ML-r²SCAN predicts that Ni₀.₆₈Ca₀.₂₈Cr₀.₀₄ glass (remark: a learned potential made the glass) has a density of 5.44 g/cm³. ML-r2SCAN+rVV10 predicts that amorphous Ti₀.₇₆Sc₀.₂₄Ox (remark: a learned potential made the glass) has a density of 3.93 g/cm³. ML-r2SCAN+rVV10 predicts that amorphous Te₀.₄₁Se₀.₃₄Ge₀.₂₅ (remark: a learned potential made the glass) has a density of 4.87 g/cm³. ML-r2SCAN+rVV10 predicts that amorphous silicon calcium oxynitride (Si₀.₉₅Ca₀.₀₅O₀.₆₈₈N₀.₈₄₁) (remark: a learned potential made the glass) has a density of 2.78 g/cm³. ML-r²SCAN predicts that amorphous Si₀.₅₁Y₀.₄₅Hf₀.₀₄ (remark: a learned potential made the glass) has a density of 4.68 g/cm³. ML-r2SCAN+rVV10 predicts that amorphous In₀.₅₇S₀.₂₄Sr₀.₁₉ (remark: a learned potential made the glass) has a density of 5.35 g/cm³. ML-r2SCAN+rVV10 gives amorphous Nb₀.₆₃La₀.₃₇Ox (remark: a learned potential made the glass) a density of 5.24 g/cm³. ML-r2SCAN+rVV10 predicts that amorphous Bi32Sb6Sn4Se58 (remark: a learned potential made the glass) has a density of 6.21 g/cm³. ML-r²SCAN gives Fe₀.₆₇Co₀.₂₅B₀.₀₈ glass (remark: a learned potential made the glass) a density of 7.81 g/cm³. ML-r2SCAN+rVV10 predicts that amorphous Hf₀.₅₆Zr₀.₂₈Al₀.₁₆Ox (remark: a learned potential made the glass) has a density of 7.56 g/cm³. ML-r2SCAN+rVV10 predicts that amorphous Si51Li26Sr12Cr11 oxide (remark: a learned potential made the glass) has a density of 2.93 g/cm³. ML-r2SCAN+rVV10 predicts that amorphous Nb₀.₅₇As₀.₄₃ (remark: a learned potential made the glass) has a density of 7.31 g/cm³. ML-r2SCAN+rVV10 predicts that amorphous Ge52Ga6Se42 (remark: a learned potential made the glass) has a density of 4.90 g/cm³. ML-r²SCAN gives Co₀.₅₄B₀.₃₈W₀.₀₈ glass (remark: a learned potential made the glass) a density of 9.30 g/cm³. ML-r2SCAN+rVV10 gives amorphous Te₀.₅₉Se₀.₂₇Si₀.₁₄ (remark: a learned potential made the glass) a density of 4.83 g/cm³. ML-r²SCAN gives Fe₀.₆₂B₀.₂₉Zr₀.₀₉ glass (remark: a learned potential made the glass) a density of 7.05 g/cm³. ML-r2SCAN+rVV10 gives amorphous Al73Hf17Si10 oxynitride with 19% N (remark: a learned potential made the glass) a density of 4.50 g/cm³. ML-r2SCAN+rVV10 predicts that amorphous silicon aluminum oxynitride (Si₀.₈₂Al₀.₁₈O₀.₈₀₁N₀.₇₃₉) (remark: a learned potential made the glass) has a density of 2.81 g/cm³. ML-r2SCAN+rVV10 predicts that amorphous Si26Ge17Te57 (remark: a learned potential made the glass) has a density of 4.61 g/cm³. ML-r2SCAN+rVV10 predicts that amorphous Se₀.₇₇Ge₀.₁₇In₀.₀₆ (remark: a learned potential made the glass) has a density of 4.38 g/cm³. ML-r2SCAN+rVV10 gives amorphous As₀.₃₂Sb₀.₂₈La₀.₂₅Si₀.₁₅ (remark: a learned potential made the glass) a density of 5.74 g/cm³. ML-r²SCAN gives amorphous B₀.₅Ni₀.₃₁Ta₀.₁₉ (remark: a learned potential made the glass) a density of 10.01 g/cm³. ML-r2SCAN+rVV10 gives amorphous Se₀.₃₆Si₀.₃₃Ti₀.₃₁ (remark: a learned potential made the glass) a density of 4.03 g/cm³. ML-r2SCAN+rVV10 predicts that amorphous Zn₀.₃₉Mg₀.₃₆W₀.₁₅Ga₀.₁Ox (remark: a learned potential made the glass) has a density of 5.22 g/cm³.